Estimates for ideal, clean interfaces

MgAu(111) (Pm-3m) deposited on Co(0001) (P63/mmc) by ML-estimated r2SCAN+rVV10 -> ideal work of separation 2.72 J m-2
SrTl(110) (Pm-3m) deposited on W5Si3(110) (I4/mcm) by ML-estimated r2SCAN+rVV10 -> ideal work of separation 2.16 J m-2